* YCu3Sb2 [P-3m1, no. 164]: ML-HSE predicted band gap 0.0 eV
* La6Hf4Zr4Sc10Ni15 [Cm, no. 8]: ML-r²SCAN predicted band gap 0.0 eV